Machine-learning estimates, not calculations

- Ccce AuSn4(010) on a Pm-3m HfIr3(111) substrate: ML-predicted r2SCAN+rVV10 W_sep 2.78 J/m2
- R-3m RbLaO2(0001) on a P4_2/nmc HfO2(101) substrate: ML-predicted r2SCAN+rVV10 W_sep 0.37 J/m2
- Fm-3m PaAs(100) on a Pnma SrZrO3(010) substrate: ML-predicted r2SCAN+rVV10 (remark: this method failed a lab check: work of separation) W_sep 2.02 J/m2
- P6/mmm ScB2(0001) on a P6/mmm TaB2(10-11) substrate: ML-predicted r2SCAN+rVV10 W_sep 3.97 J/m2
- I4/mmm NbGa3(101) on a Fm-3m NdSb(100) substrate: ML-predicted r2SCAN+rVV10 W_sep 1.52 J/m2
- Fm-3m PaN(111) on a P6_3/mmc K3Sb(0001) substrate: ML-predicted r2SCAN+rVV10 (remark: this method failed a lab check: work of separation) W_sep 0.58 J/m2
- P6_3/mmc Os(10-10) on a P6_3/mcm Y5Ge3(10-10) substrate: ML-predicted r2SCAN+rVV10 W_sep 4.22 J/m2
- F-43m InAs(100) on a R-3m CuGaO2(01-12) substrate: ML-predicted r2SCAN+rVV10 W_sep 0.78 J/m2
- I4_1md TaP(101) on a R-3m YOF(0001) substrate: ML-predicted r2SCAN+rVV10 (remark: this method failed a lab check: work of separation) W_sep 0.68 J/m2
- Fm-3m AcH2(110) on a Fd-3m PrMg2(110) substrate: ML-predicted r2SCAN+rVV10 W_sep 1.51 J/m2
- La(001)/HfN(110) (rock salt type): ML-predicted r2SCAN+rVV10 (remark: this method has passed no lab check, and failed one on pairs that react) W_sep 2.96 J/m2
- Pnma HfSi(001) on a P-3m1 NiTe2(0001) substrate: ML-predicted r2SCAN+rVV10 W_sep 1.55 J/m2
- I4/mmm MoSi2(101) on a Fd-3m MgCu2(111) substrate: ML-predicted r2SCAN+rVV10 W_sep 3.37 J/m2
- Fm-3m Co(111) on an I4/mmm Y2BiO2(101) substrate: ML-predicted r2SCAN+rVV10 W_sep 1.62 J/m2
- Cmcm SrSn(001) on I-42d CuGaS2(101): ML-predicted r2SCAN+rVV10 (remark: this method failed a lab check: work of separation) W_sep 1.44 J/m2
- P4_2/mnm CoGa3(001) on an I-42d CuInTe2(001) substrate: ML-predicted r2SCAN+rVV10 (remark: this method failed a lab check: work of separation) W_sep 1.99 J/m2